These calculated values have been blurred a little, so none is exact

Compound	Symmetry	Case	Method	Remark	Result
argutite (GeO2)	-	As–N complex (As_Ge–N_O)	approximate hybrid DFT (HSE06)	As_Ge–N_O(+6) may not be converged; the host may rearrange around As_Ge–N_O(+6); N_O(+5) can rearrange into a lower defect; N_O(+5) may not be converged; the host may rearrange around N_O(+5)	binding energy (positive if they attract) (As_Ge(+1) + N_O(+5) → As_Ge–N_O(+6)) -0.42 eV
Si	-	In–Li complex (In_Si–Li_i)	approximate hybrid DFT (HSE06)	-	binding energy (positive if they attract) (between neutral defects) 2.2 eV
2H-MoS2	-	N–P complex (N_S–P_S)	approximate hybrid DFT (HSE06)	N_S–P_S(-2) has its parts in two layers	binding energy (positive if they attract) (Fermi level at the conduction band's bottom) 0 eV
Y2O3	Ia-3, #206	V_Y-mediated Be_Y diffusion, bixbyite, q=-4	approximate DFT (r2SCAN)	The guest and the vacancy have formal charges of one sign, so they may repel, and be kept together only by the definition	migration barrier (in all three dimensions) 2.66 eV